Estimates, from a fitted model

Columns: ML-estimated band gap energy [electron volts]; ML-estimated enthalpy of formation [eV/atom]; ML-estimated thermal conductivity [W m⁻¹ K⁻¹]
Ag2S4SiCd: 2.72 -0.57 0.56
NbCsP2: 1.18 -0.62 3.97
YCr0.4Rh2.6S4: 0.76 -1.01 2.04
Cr3Cl0.92F0.08S6: 0.96 -0.81 2.79
ErSmO3: 5.36 -3.86 2.15
Sr0.95La6Eu0.05OsI12: 0.69 -1.56 0.52
Er4TiS4O4 (space group C2/m): 0.94 -3.03 1.73
Ca0.95Cd0.05S: 4.37 -2.39 8.4